ML-r²SCAN predicts that CuAlSiAs2S [C2221] has an electron effective mass of 0.4 m₀.

ML-r2SCAN+rVV10 predicts that Fr2RbScCl6 [Fm-3m] has an electron effective mass of 6 m₀.